Surrogate-model predictions

Task: estimate the ML-predicted r²SCAN+rVV10 result for orthorhombic PtSi(100)/tetragonal ZnGeAs2(100) (remark: this method failed a lab check: work of separation).
Answer: work of separation W_sep 1.9 J m⁻²

Task: estimate the ML-predicted r²SCAN+rVV10 result for Sc-terminated ScB2(0001) with a Ca(001) overlayer (remark: this method has passed no lab check, and failed one on pairs that react).
Answer: work of separation W_sep 1.5 J m⁻²